Surrogate-model predictions

At the estimated r²SCAN+rVV10 level, cubic MgSe(100) grown on cubic CsPbBr₃(110) shows an interfacial work of separation of 0.2 J/m².